Machine-learning estimates for materials that may not exist (not calculations).

[ML-r²SCAN+rVV10] CsGeSbS3 in P21/m: formation energy with spin-orbit coupling = -0.7 eV/atom
[ML-r²SCAN] tetragonal Ca2AgSn5 in #121: formation energy with spin-orbit coupling = -0.3 eV/atom
[ML-r²SCAN] tetragonal Cs2PtO2 in #139: formation energy with spin-orbit coupling = -1.2 eV/atom
[ML-r²SCAN+rVV10] tetragonal K2CuAlP2 in #115: formation energy with spin-orbit coupling = -0.6 eV/atom
[ML-r²SCAN+rVV10] tetragonal ordered ScS0.25Te0.75 in #139: formation energy with spin-orbit coupling = -1.5 eV/atom
[ML-r²SCAN+rVV10] trigonal Cu4CrSe5 in #164: formation energy with spin-orbit coupling = -0.3 eV/atom
[ML-r²SCAN] trigonal NaFeIO6 in #149: formation energy with spin-orbit coupling = -1.0 eV/atom
[ML-r²SCAN] HfMgW in Imma: formation energy with spin-orbit coupling = 0.1 eV/atom
[ML-r²SCAN+rVV10] tetragonal Rb2GeI2Cl4 in #139: formation energy with spin-orbit coupling = -1.4 eV/atom
[ML-r²SCAN] monoclinic Pb3CuGe5O14 in #15: formation energy with spin-orbit coupling = -1.6 eV/atom
[ML-r²SCAN] monoclinic Al8Zn24NiPt7 in #6: formation energy with spin-orbit coupling = -0.4 eV/atom
[ML-r²SCAN+rVV10] tetragonal Sr4Ca8Sn3As12 in #137: formation energy with spin-orbit coupling = -1.1 eV/atom
[ML-r²SCAN] tetragonal Ti2CuSb3 in #115: formation energy with spin-orbit coupling = -0.3 eV/atom
[ML-r²SCAN] monoclinic Nb2Pd2Ru5 in #12: formation energy with spin-orbit coupling = -0.2 eV/atom
[ML-r²SCAN] rhombohedral BeHf3W8 in #160: formation energy with spin-orbit coupling = -0.1 eV/atom
[ML-r²SCAN] SrCuAl2Sn in Imm2: formation energy with spin-orbit coupling = -0.3 eV/atom